Estimates, from a fitted model

Columns: ML-estimated C_44 [GPa]; ML-estimated Young's modulus [GPa]; ML-estimated highest phonon frequency [wavenumbers]; ML-estimated shear modulus [GPa]
CrNiPt is 136 280 249 108
CrC2 is 86 280 1144 117
GdAlSn is 45.7 110 277 43.2
Li0.15Rb0.85F is 10.6 35 264 13.4
KRbNb3I17 is 6.7 15 223 5.8
Ta0.2W0.8 is 137 360 219 143
FeI3 (ferric iodide) is 7.6 20 214 7.8
Ho6MoS12 is 39.0 90 394 36.7
Ni0.2Rh0.8 is 161 330 230 125
ErCuNi4 is 72 190 318 68
Ga2Mn3Si3O12 (space group Ia-3d) is 84 210 1005 84
Li3NaCr2O8 is 25.3 57 955 22.6
Sn21Pd8 is 27.2 90 177 30.1
AuTi2 is 94 150 303 55
Dy4Pt4Rh2O17 is 79 200 688 76
Ca0.12Al1.584In0.396Mn2.43Si3Fe0.47O12 is 88 220 1021 88
Ti0.3Ga1.7 is 38.5 110 274 44.7
K0.5Na0.5F is 17.5 55 261 22.1
Pd4Te (space group P-421c, tetragonal) is 37.6 90 199 30.0
Ru2O3 (ruthenium sesquioxide) (space group R-3c, rhombohedral) is 115 250 645 92
Sr3N2 (strontium nitride) is 25.1 69 426 27.1
SnTc2 is 79 190 255 72
Nb0.49Ta0.51BO4 is 152 390 1072 154
B2CCo2Lu is 60 220 1123 82